ML-r2SCAN+rVV10 predicts that I4/mmm Ba2SnO4(001) on P63/mmc BaAgP(10-10) (remark: this method failed a lab check) has an interface separation energy of 0.53 J/m². ML-r2SCAN+rVV10 gives the RuS₂(100)/PbTe(100) interface (remark: this method failed a lab check) an interface separation energy of 0.88 J/m². ML-r2SCAN+rVV10 predicts that I4/mcm Zr2Si(001) on Fm-3m LuN(100) (remark: this method failed a lab check) has an interface separation energy of 2.22 J/m². ML-r2SCAN+rVV10 gives the KSnAs(101̄0)/hexagonal CdS(101̄0) interface (remark: this method failed a lab check) an interface separation energy of 0.60 J/m².